Within ML-r2SCAN with HSE06 band edges, V_O in CaSO3 [P2_1/c] (under the most favorable growth conditions for the defect) (remark: further charges may be stable) is found to have a formation energy (E_F = E_g/2) of 1.7 eV.

Within ML-r2SCAN+rVV10 with HSE06 band edges, a tetragonal MoO2(001)/trigonal Nd2O2Se(0001) stack (remark: this method failed a lab check; 4f levels left out) is found to have a Schottky barrier to the conduction band of 1.5 eV.

Within ML-r2SCAN+rVV10, the Ga(010)/1L-WSi2N4 junction is found to have a W_ad (unrelaxed) of 0.3 J m-2.

Within ML-r²SCAN, Zn2NaKP2 [P4/nmm] is found to have a static dielectric constant κ of 14.

Within ML-r2SCAN with HSE06's shift, amorphous Ge24P61Te15 (remark: a learned potential made the glass; this method failed a lab check) is found to have a predicted band gap energy by the Tauc method of 0.7 eV.

Within ML-HSE06 + spin-orbit coupling, Zn0.125Cd0.6875Mg0.1875S/In0.375Al0.25Ga0.375As0.25P0.75 on Zn0.25Cd0.75Se(001) (remark: this method failed a lab check) is found to have a ΔE_c (In0.375Al0.25Ga0.375As0.25P0.75 relative to Zn0.125Cd0.6875Mg0.1875S) of 0.3 eV.

Within ML-HSE06, H_i in Sn3Ba2O8 [C2/m] (remark: further charges may be stable) is found to have a transition level ε(0/-) measured from the VBM of 3.8 eV.

amorphous As18Ti82 was studied in ML-r2SCAN+rVV10 (remark: a learned potential made the glass), where its elastic modulus equals 117 GPa.